A fitted model's guesses for known or invented materials (not calculations):

formula; symmetry; method; remark; highest Γ-point phonon frequency [cm⁻¹]
Rb8Ta6O19; R-3; ML-r2SCAN; without LO-TO splitting; 916
Tl4SnSb2Te; I-42m; ML-r2SCAN+rVV10; without LO-TO splitting; 157
La2PbTe; P4/mmm; ML-r2SCAN; without LO-TO splitting; 127
Ca4TiBi4; P-1; ML-r2SCAN; without LO-TO splitting; 251
K5MnZrVO5F6; P-421m; ML-PBEsol+U; without LO-TO splitting; 793
Sr2(PO4)Cl; Pbcm; ML-r2SCAN+U; without LO-TO splitting; 1102
K2NiCl2F2; C2/m; ML-r2SCAN+U; without LO-TO splitting; 409
Rb2MgH4; I4/mmm; ML-r2SCAN; without LO-TO splitting; 1144
ordered MgSe0.5S0.5; R-3m; ML-r2SCAN+rVV10; without LO-TO splitting; 336
Tm9Au7S17; C2/c; ML-r2SCAN; without LO-TO splitting; 386
MgNb2SiHgO9; C2; ML-r2SCAN; without LO-TO splitting; 949
BaLu2O4; P2/m; ML-HSE06; without LO-TO splitting; 583
SiMo; Pm-3m; ML-r2SCAN; without LO-TO splitting; 263
BiAl2RuO8; Cmmm; ML-r2SCAN; without LO-TO splitting; 797
K2(SH)(SeH); Pm; ML-r2SCAN+rVV10; without LO-TO splitting; 2496
V3GaB2O12; P1; ML-r2SCAN; without LO-TO splitting; 1242